ML estimates for real and hypothetical materials (not first-principles results)

monoclinic lithium hydrogen sulfate (LiHSO4) in P21/c, #14
functional: ML-DFT (r2SCAN)
phonon free energy F_ph(50 K): 127.6 meV atom⁻¹

cubic RhMg3Ca in Pm-3m, #221
functional: ML-DFT (r2SCAN)
633 nm reflectance: 45.6 %